Machine-learning estimates for possibly hypothetical materials

amorphous B2O3-SiO2 (molar ratio 78.6:21.4) by ML-r2SCAN+rVV10 (remark: a learned potential made the glass) → Young modulus 32 GPa